formula & space group & functional & work function [eV] \\
\hline
orthorhombic K$_6$Au$_2$Se(114) slab & Immm, #71 & ML-r²SCAN+rVV10 & 2.05 \\